Estimates only: a machine-learned model predicted what each named method would give, and no value below is a calculation or measurement. Some random noise has been added.

Here the relaxed work of separation for a layer of Al3Sc(111) on a substrate of molybdenum disilicide-type WSi2(001) with 13.4 F atoms per square nanometre sandwiched between them (remark: not checked against measurements) is given by estimated r2SCAN as about 0.06 J/m².
Method: estimated HSE06; property: complex binding energy (sum of the two neutral formation energies minus that of the neutral pair); structure: Br at a site normally held by Te as a nearest neighbour of the B-on-Zn substitution in zinc-blende ZnTe; value: 0.2 eV.
The estimated HSE06 number for the pair binding energy (neutral charge states, negative if unbound) of the Mn_i defect next to Ti substituting for Ga in Ga2O3 (C2/m) is about -0.2 eV.
For the pair binding energy of Be on the Si sublattice next to Cr substituting for Si in SiGe, ordered as zinc blende (the real alloy is random) (remark: all defects neutral), estimated HSE06 yields about 0.60 eV.
The estimated r2SCAN result for the work of separation (relaxed, with the impurity staying on whichever surface gives the lower energy) of an interface holding an amount of H equivalent to 1 ML between AgMg(110) and Mg-ended aluminium diboride-type MgB2(0001) (remark: not checked against measurements) is 1.0 J/m2.
Q: What is the estimated HSE06 complex binding energy (sum of the two neutral formation energies minus that of the neutral pair) for the first-neighbour pair formed by Re at a site normally held by Hf and one Sb atom in place of a host O atom in hafnon, HfSiO4? A: 2.8 eV.
Result for interstitial Ru at the NiSi (MnP type)/Ge(001) interface (remark: an idealized interface), estimated r2SCAN level, minimum segregation energy (interface minus semiconductor interior, at the most favourable site): -2.80 eV.
For a system consisting of Ag(001) bonded to ζ-Fe2N-type Mo2C(111) with 5.1 atoms/nm² of Cl in between (remark: not checked against measurements), the estimated r2SCAN impurity-modified work of separation is 0.3 J/m2.
Estimated pair dissociation energy (energy needed to split the neutral pair into isolated neutral defects) for a complex of one O atom in an interstitial position and interstitial Pd at nearest-neighbour separation in silicon (estimated HSE06): 0.5 eV.
Going by estimated HSE06, the neutral complex binding energy for one Ti atom in place of a host Si atom with the H interstitial as its nearest neighbour in HfSiO4 should be 0.86 eV.
Question: For one H atom in an interstitial position and the Fe_i defect in adjacent positions in the tetragonal SrTiO3 lattice, what is the neutral-pair binding energy (positive when the pair is more stable than its separate neutral parts) in estimated HSE06? Answer: 0.48 eV.
Within estimated r2SCAN, the segregation energy (dopant energy at the best interface site minus that inside the semiconductor) for the W_i defect at the interface between Ti3Ga (relaxed from COD 1523233) and Si(111) (remark: an idealized interface) comes to -1.8 eV.
Result for Ni on the Ge sublattice adjacent to Li on a host lattice site in Ge (Fd-3m), estimated HSE06 level, association energy (energy released on pairing, with all species neutral): 0.7 eV.
If estimated HSE06 is used for Br at a site normally held by S directly beside Ag occupying one Mo site in monolayer MoS2, the resulting binding energy (cost of moving the two defects far apart, all species neutral) is 2.4 eV.
The segregation energy per dopant atom that estimated r2SCAN assigns to Zr at an interstitial site at the junction of Nb4N5 and Si(001) (remark: an idealized interface) is -3.0 eV.
